Learned estimates of DFT results for known or invented materials (not first-principles results)

[ML-HSE] MoCs3F6 (No. 225): predicted E_gap = 3.7 eV
[ML-r²SCAN] Sn2AlLa (No. 123): predicted E_gap = 0.0 eV
[ML-r²SCAN+rVV10] GaSi (I-4), (112) surface: surface energy = 1.0 J/m²
[ML-r²SCAN+rVV10] ZnSiSb2 (102) surface (No. 122): surface energy = 0.8 J/m²
[ML-r²SCAN+rVV10] Zn4CsAs3 (001) surface (No. 123): ionization potential (IP) = 1.5 eV
[ML-r²SCAN] RbLaIn4Ag3Pd (Pmm2), (100) surface: electron work function = 3.4 eV
[ML-HSE06 with spin–orbit coupling] GaAs/AlSb on GaAs(001) (remark: this method failed a lab check): ΔE_v (GaAs relative to AlSb) = -0.7 eV
[ML-r²SCAN+rVV10] BiCa2Li2Sb (No. 2), Li–Ca exchange defect, charge: 0: E_f (close antisite pair) = 1.1 eV
[ML-HSE06 with spin–orbit coupling] In0.25Ga0.75As0.5625Sb0.4375/GaAsSb (Sb content 25%) heterojunction on GaAs0.25Sb0.75(001) (remark: this method failed a lab check): ΔE_v (In0.25Ga0.75As0.5625Sb0.4375 relative to GaAs0.75Sb0.25) = 0.0 eV
[ML-r²SCAN with HSE06 band edges] PtGe/H-terminated diamond(001) interface (remark: this method failed a lab check): Schottky barrier height for electrons = 4.9 eV
[ML-r²SCAN] C12H11N3 (P2/m): average linear thermal expansion coefficient at 300 K = 23 ppm/°C
[ML-r²SCAN] Ta3La on a-ZrO2, with 7 interfacial O atoms per nm² (remark: a learned potential made the glass; this method failed a lab check): EWF = 3.5 eV